Rough figures, taken from calculations and perturbed at random

{"formula": "4H-carborundum", "sg": "P63mc", "case": "(Ge_Si–v_C) defect complex", "xc": "approximate hybrid DFT (HSE06)", "(-1/-2) thermodynamic transition level above the valence band edge [eV]": 2.84}